These calculated values have been blurred a little, so none is exact.

If approximate HSE06 is used for Cl<sub>O</sub>-v<sub>O</sub> in alpha-Al<sub>2</sub>O<sub>3</sub> (remark: the host may rearrange around Cl_O–v_O(-1)), the resulting transition level below conduction band (0/-1) is 1.11 eV.
For the metastable transition level below conduction band (+3/+2) for v<sub>O</sub>-v<sub>O</sub> in indium gallium zinc oxide InGaZnO<sub>4</sub> (P2/m, alloy in an ordered configuration), the approximate HSE06 value is about 1.68 eV.
This section concerns Cl_i at the In<sub>0.5</sub>Ga<sub>0.5</sub>As/InP(001) heterointerface (1.43·10¹⁴ at./cm²) (remark: a nearly equal site gives another shift), whose energy relative to the main interface site (as an interstitial, in the interior of InP) in approximate r2SCAN is about 0.51 eV.
Modelling FeSe<sub>2</sub>(001) grown on GaSe(0001) [P6<sub>3</sub>/mmc] with approximate r²SCAN+rVV10 with HSE06 band edges, one finds that the conduction offset (film less substrate) is about 0.06 eV.
We consider SnSe2 on HfS3, for which the approximate r²SCAN+rVV10 with HSE06 band edges electron barrier from the lower sheet into the upper is -0.28 eV.
We report the approximate r2SCAN top of the highest hop in which the guest moves for vanadium migration by the vacancy mechanism in Rh (Fm-3m, fcc, on Rh's site, paired with a vacancy of Rh) as 0.68 eV.
[approximate HSE06] The binding energy (positive if they attract) (P_C(0) + P_C(0) + e⁻ → P_C–P_C(-1)) for P<sub>C</sub>-P<sub>C</sub> in cubic diamond (C) (remark: P_C–P_C(-1) has rearranged away from the named sites; the host may rearrange around P_C–P_C(-1)) is 2.54 eV.
For the point defect C<sub>O</sub> in monoclinic ZrO<sub>2</sub> (remark: C_O(+6) may not be converged), the metastable transition level above valence band (+6/+5) expected from approximate HSE06 is about 3.1 eV.
We report the approximate r²SCAN (VASP, unrelaxed) shift of the electron barrier for the Sn-on-Si defect in atomic layer 4 (site 2, next to 4 Si atoms) of the Si/amorphous Ti<sub>0.50</sub>Si<sub>0.50</sub> junction, sample 11 as about 0.04 eV.
